Surrogate-model predictions

formula & symmetry & system & functional & result \\
\hline
zinc-blende AlAs & F-43m, cubic & migration of the I_{As}–V_{As} pair, q=-1 & ML-predicted HSE06 hybrid DFT & migration barrier 3.33 eV \\
wurtzite BeO & - & Lu_{Be}–N_{O} & ML-predicted HSE06 hybrid DFT & binding energy Eb (positive means attraction) for Lu_{Be} (q = +1) + N_{O} (q = 0) -> (Lu_{Be}-N_{O}) (q = +1) 0.54 eV \\